ML estimates for materials that may not exist (not calculations).

We ran ML-r2SCAN on the (100) surface of TaIr (space group P21/m) and found that its surface energy per unit area is 2.54 J m-2.
When Si0.67B0.17Al0.16O0.77N0.71 glass is calculated with ML-r2SCAN with HSE06's shift (remark: a learned potential made the glass; this method failed a lab check), the estimated Tauc optical gap is 5.17 eV.
When Ga2LiCsTe2Se2 (space group I-4m2) is calculated with ML-r2SCAN+rVV10, the electron effective mass is 0.268 mₑ.
We ran ML-HSE06 on VPb2Cl6 (01-12) (space group R-3) (from the bulk band edges) and found that its ionization potential is 5.81 eV.
When SiTe2Rh2Pb (space group P-62m) is calculated with ML-r2SCAN, from the Fermi surface, the average unscreened plasma frequency is 2.71 eV.
We ran ML-r2SCAN on RbFr2SbCl6 (110) (space group Fm-3m) and found that its ionization potential is 5.84 eV.
When Ga8Al16Sr3Ba9 (space group Imm2) is calculated with ML-r2SCAN, the shear modulus μ is 29.1 GPa.
When Bi2Li4O5 (space group Pnna) is calculated with ML-r2SCAN, the high-frequency dielectric constant ε∞ (r2SCAN) is 4.11.
We ran ML-r2SCAN on a learned potential's paths on Y migration by the interstitial mechanism in Y2InSn (space group Amm2) (path: the easiest) and found that its Em is 0.68 eV.
We ran an ML model of the study of a defect (r2SCAN, against HSE06's band edges) on an interstitial H atom in Al3Sr3SbSi2O14 (space group P321) (remark: further charges may be stable) and found that its formation energy of the defect with the Fermi level at mid-gap, under growth conditions that favour it is 0.87 eV.
When monolayer SnSe2 on WSi2(110) is calculated with ML-r2SCAN+rVV10 with HSE06 band edges (remark: this method failed a lab check), the n-type SBH is 0.11 eV.
When CuPd(110) on CaWO4(112) (scheelite structure) is calculated with ML-r2SCAN+rVV10 (remark: this method failed a lab check), the interfacial cleavage energy is 0.73 J m-2.
We ran ML-r2SCAN with HSE06 band edges on an Au contact to SiGe(001) (remark: this method failed a lab check) and found that its n-type SBH is 0.81 eV.
When In2CuAsSe2 (space group I-4m2) is calculated with ML-HSE06, the optical dielectric constant is 9.8.
We ran ML-RPBE on La4Rh3Te2 (10-11) (space group P3) and found that its DFT-RPBE CO adsorption energy is -1.73 eV.
We ran ML-r2SCAN on Mg0.54Si0.37Ta0.09O1.331N0.116 glass (remark: a learned potential made the glass) and found that its formation energy E_f is -2.77 eV atom⁻¹.
When Rb2BeSb2Se5 (space group Pnnm) is calculated with ML-HSEsol, the E_form is -0.79 eV atom⁻¹.
When La2Sb (space group I4/mmm) is calculated with ML-r2SCAN, the K0 is 51.8 GPa.
When MgBeTa4O12 (space group Cmmm) is calculated with ML-HSE06, the estimated band gap is 4.14 eV.
We ran ML-r2SCAN+rVV10 on C12H11FN2O (space group P2_1) and found that its electron effective mass is 6.0 mₑ.
When amorphous Hf69Nb12P19 is calculated with ML-r2SCAN (remark: a learned potential made the glass), the density (d) is 12.26 g cm⁻³.
When Ta on Nb's site in Mg2NbN3 (space group C2/c) is calculated with ML-r2SCAN with HSE06 band edges (remark: further charges may be stable), the (−/0) charge transition level above the VBM is 2.48 eV.
We ran ML-r2SCAN+rVV10 with HSE06 band edges on a film of tetragonal MoSi2(101) on anti-PbCl2-type Cs2S(001) (remark: this method failed a lab check) and found that its n-type SBH is 1.84 eV.
We ran ML-r2SCAN+rVV10 on amorphous Hf85Fe15 oxynitride with 20% N (remark: a learned potential made the glass) and found that its density (d) is 9.30 g cm⁻³.